face-centered cubic Al(111) grown on hexagonal ZnO(10-10) by ML-r2SCAN+rVV10 (remark: this method failed a lab check) → interface separation energy 1.72 J/m²
orthorhombic Y3Ge4(001) grown on cubic Si(110), fit 3 by ML-r2SCAN+rVV10 (remark: this method failed a lab check) → interface separation energy 2.05 J/m²
R-3c AlF3(0001) on Pm-3m BaSnO3(100) by ML-r2SCAN+rVV10 (remark: this method failed a lab check) → interface separation energy 1.03 J/m²
cubic NdSe(100) grown on trigonal SnS2(0001) by ML-r2SCAN+rVV10 (remark: this method failed a lab check) → interface separation energy 1.72 J/m²
P63/mmc Zr2InN(0001) on Imma Ca3GeO(011), fit 4 by ML-r2SCAN+rVV10 (remark: this method failed a lab check) → interface separation energy 2.06 J/m²
P63/mmc Re(0001) on R-3m Sb(0001) by ML-r2SCAN+rVV10 (remark: this method failed a lab check) → interface separation energy 1.83 J/m²
trigonal MgI2(0001) grown on cubic spinel ZnAl2S4(111) by ML-r2SCAN+rVV10 (remark: this method failed a lab check) → interface separation energy 0.36 J/m²
Im-3m Na(110) on R-3m Ba3P2O8(0001) by ML-r2SCAN+rVV10 (remark: this method failed a lab check) → interface separation energy 0.34 J/m²